Learned estimates of DFT results

According to ML-r2SCANh, PdZn$_2$AlO$_4$ [I-42m] has an electronic permittivity of 5.1. At the ML-r2SCAN meta-GGA level, the (010) surface of AgFe2F7 [P-1] shows a surface energy of 0.4 J/m2.